* hafnium triselenide (001) surface in P2_1/m: ML-RPBE ΔE_ads(CH3) at the RPBE level 1.6 eV
* Ge1 N2 O1 Zn2 (10-12) surface in P6_3mc: an ML model of the study of adsorption in HSE06+D4 (starting from r²SCAN's structures) E_ads(H) from HSE06+D4 -1.1 eV
* intermetallic LaBi3Rh (100) surface in C2/m: ML-RPBE DFT-RPBE adsorption energy E_ads of N 0.6 eV
* Ag2 Mg1 S4 Si1 (011) surface in Pc: an ML model of the study of adsorption in HSE06 (starting from r²SCAN+rVV10's structures) HSE06 ΔE_ads(S) 0.8 eV
* As1 Ba1 Ni2 Sb1 (100) surface in P4/nmm: ML-RPBE ΔE_ads(CO) at the RPBE level -1.5 eV
* Cd1 Na2 S2 Se2 Si1 (10-1) surface in C2: ML-r2SCAN ΔE_ads(CO) at the r²SCAN level -0.4 eV
* scandium potassium arsenide (Sc2KAs) in Amm2, (001) surface plane: ML-BEEF-vdW, on RPBE's structures O adsorption energy (BEEF-vdW) -2.4 eV
* hafnium molybdenum sulfide (Hf4MoS) in C2/m, (001) surface plane: ML-RPBE ΔE_ads(CO) at the RPBE level -2.5 eV